Machine-learning estimates, not calculations

Within estimated HSE06, S in place of one N atom next to a vacant N site in wurtzite GaN is found to have a binding energy evaluated at the valence band's top of -1.1 eV.
Within estimated HSE06, Bi on C's site next to Ga on Si's site in 4H-SiC (remark: shallow levels aren't counted) is found to have a transition level above valence band (+1/0) of 0.98 eV.
A nearest-neighbor pair of a lithium atom at an interstitial site and interstitial carbon in θ-Al2O3 was studied in ML-predicted HSE06, where its binding energy (Fermi level at the conduction band's bottom) equals 1.73 eV.
The C_O-Re_Hf pair in monoclinic HfO2 was studied in ML-predicted HSE06, where its complex binding energy for total charge -2 equals 0.81 eV.